Neural-network predictions for materials that may not exist (not calculations):

| Formula | Symmetry | Case | Method | Remark | Result |
|---|---|---|---|---|---|
| LaPd5 on Si(001), with segregated Ga | - | - | ML-r²SCAN with HSE06 band edges | this method failed a lab check | electron Schottky barrier 0.60 eV |
| AgGa4P3Se2 | Cmc21 | interstitial Se | ML-r²SCAN+rVV10 with HSE06 band edges | further charges may be stable | acceptor level (0/1-) above E$_v$ 1.19 eV |
| SiAgSn$_2$BiSe$_6$(100) surface | Imm2 | - | ML-r²SCAN+rVV10 | - | surface energy σ 0.32 J m⁻² |
| antifluorite-type Li$_2$O(111)–Ir(001) interface | - | - | ML-r²SCAN+rVV10 with HSE06 band edges | - | electron Schottky barrier 4.44 eV |
| CuGaS$_2$(103)/KErS$_2$(10-14) | - | - | ML-r²SCAN+rVV10 with HSE06 band edges | 4f levels left out | valence-band edge of the film above that of the substrate 0.65 eV |
| In$_{0.25}$Ga$_{0.75}$P/In$_{0.75}$Ga$_{0.25}$P$_{0.75}$Sb$_{0.25}$ heterostructure grown on GaAs(001) | - | - | ML-HSE06 + SOC | this method failed a lab check | valence-band edge of the first layer above that of the second layer -0.70 eV |
| RuLaBaO$_4$(100) surface | Aem2 | - | ML-r²SCAN+U | - | surface energy σ 0.85 J m⁻² |
| Ga$_2$RuIrNi$_2$Mn$_2$ | P-4m2 | - | ML-r2SCAN | - | unscreened plasma frequency 3.67 eV |
| InCo$_4$Se$_8$ | F-43m | migration of the Se interstitial, path: the easiest | ML-r²SCAN+rVV10 on a learned potential's paths | - | activation energy for migration 0.36 eV |
| TaSe$_2$ contact to 1L ZrS$_3$ | - | - | ML-r²SCAN+rVV10 | - | unrelaxed work of adhesion 0.28 J m⁻² |
| KTeF$_5$ | Pbcm | - | ML-r²SCAN+rVV10 | - | shear modulus μ 10.3 GPa |
| Co$_2$MnSi(110)/MgCN$_2$(01-12) interface | - | - | ML-r²SCAN+rVV10 with HSE06 band edges | this method failed a lab check | electron Schottky barrier 2.53 eV |
| NiMg$_2$N$_3$ | Cmc2$_1$ | Mn substitutional on Ni | an ML model of the study of a defect (r²SCAN, against HSE06's band edges, with one trapped carrier's self-interaction removed) | further charges may be stable | defect formation enthalpy at mid-gap E$_F$ under the growth conditions most favourable to the defect 0.47 eV |
| β-Al0.25In0.5Ga1.25O3/β-Al0.75Ga1.25O3 on β-Ga2O3(001) | - | - | an ML model of a dielectric-dependent hybrid + SOC | this method failed a lab check | valence-band edge of the first layer above that of the second layer 0.24 eV |
| Cmcm InBr(010) on F-43m SiC(110) | - | - | ML-r²SCAN+rVV10 with HSE06 band edges | - | valence-band edge of the film above that of the substrate 0.99 eV |
| KCa7 | P4/mmm | - | ML-r2SCAN | - | unscreened plasma frequency 3.43 eV |
| a-Ge$_{0.9}$Al$_{0.1}$O$_{1.95}$/GaN | - | - | ML-r²SCAN with hybrid band edges | a learned potential made the glass; this method failed a lab check | conduction-band edge of the insulator above that of the semiconductor 1.10 eV |
| Cd3ZnTe4 | P-43m | (100) surface | ML-r²SCAN+rVV10 | - | surface energy σ 0.45 J m⁻² |
| BaY2MnS5 | I4/mcm | - | ML-r2SCAN | - | isotopically pure average lattice thermal conductivity at 300 K (r2SCAN, BTE) 1.27 W/(m K) |
| F-43m AgI(111)B on P-3m1 MgAl2C2(0001) | - | - | ML-r²SCAN+rVV10 with HSE06 band edges | - | valence-band edge of the film above that of the substrate -1.18 eV |
| Y$_2$Hf$_2$C$_3$(10-17) surface | R-3m | - | ML-r2SCAN | - | work function Φ 3.15 eV |
| V3Ag3Se2S4F6 | P4/nmm | - | ML-r2SCAN | - | static dielectric constant 11.8 |
| MnC4O6 | R3m | - | ML-r2SCAN | without LO-TO splitting | highest Γ-point phonon frequency 1986 cm^-1 |
| Zn$_2$Cd$_2$Hg | R-3m | - | ML-r²SCAN+rVV10 | - | bulk modulus B 65 GPa |
| bilayer CrCu2Se4 | - | - | ML-r²SCAN+rVV10 | this method failed a lab check | separation energy per unit area 0.354 J m⁻² |
| Si$_3$Ni$_8$Sb$_7$P$_{11}$ | P-1 | - | ML-r2SCAN | - | bulk modulus B 114 GPa |
| Mg$_2$BaB$_2$O$_6$ | P4$_1$2$_1$2 | - | ML-r2SCAN | - | effective mass of electrons 0.51 m₀ |
| ZnTe(110)/GaAs(111)A, lattice match 2 | - | - | ML-r²SCAN+rVV10 with HSE06 band edges | - | valence-band edge of the film above that of the substrate -0.20 eV |
| HgCu$_2$K$_2$At$_4$Br$_2$ | P2 | - | ML-r²SCAN+rVV10 | - | hole effective mass 1.70 m₀ |
| ZnAgSr$_2$ | Fm-3m | neutral Zn vacancy, zinc chemical potential at its upper limit | ML-r2SCAN | - | formation energy 0.36 eV |
| platinum containing dissolved niobium at 750 kelvin | - | - | ML-r2SCAN | - | Gibbs free energy of grain boundary segregation -0.05 eV |
| IrSn2 on AlGaN2(10-10) | - | - | ML-r²SCAN with HSE06 band edges | this method failed a lab check | electron Schottky barrier 2.15 eV |